Surrogate-model predictions

alpha-Al2O3 (R-3c), Y_Al-F_i pair | estimated HSE06 | pair binding energy (Y_Al(0) + F_i(-1) → Y_Al–F_i(-1)) 0.7 eV
3C-SiC, nearest-neighbor pair of substitutional Hf on the Si sublattice and substitutional B on the C sublattice | ML-HSE06 | binding energy (Fermi level at the conduction band's bottom) -0.1 eV
HfO2 (Pca21), vacancy of Hf next to interstitial Na | estimated HSE06 | binding energy (attraction positive) for v_Hf(0) + Na_i(+1) → v_Hf–Na_i(+1) 1.77 eV
B4 ZnO, complex of a Sc_Zn substitution and tin on the zinc site | surrogate HSE06 (remark: shallow levels aren't counted) | transition level above valence band (+3/+2) 1.92 eV
hexagonal lanthana, defect pair of the vanadium interstitial and a gallium substitutional on lanthanum | ML-HSE (remark: shallow levels aren't counted) | trap depth Ec − Et (2−/3−) 0.39 eV
zinc-blende AlAs, Na on Al's site next to Se on As's site | estimated HSE06 | binding energy (positive if they attract) (between neutral defects) 2.59 eV
hafnon, HfSiO4, Na_Hf-V_O pair | estimated HSE06 | fixed-charge binding energy for Na_Hf(-3) + v_O(0) → Na_Hf–v_O(-3) 0.3 eV
MgO (Fm-3m), interstitial chromium diffusion, rock-salt, charge +2 | estimated r2SCAN | activation energy for migration 0.72 eV